Values estimated by a neural network for possibly hypothetical materials (not first-principles results):

Formula	Symmetry	Functional	Remark	Result
O6 Sc3 Sm1	C2/c	ML-r2SCAN meta-GGA	-	electronic permittivity 4.35
Cd4 Ni9 O45 Sn6 Sr6	Pm	ML-r2SCAN meta-GGA	without LO-TO splitting	highest zone-center phonon frequency 838 cm-1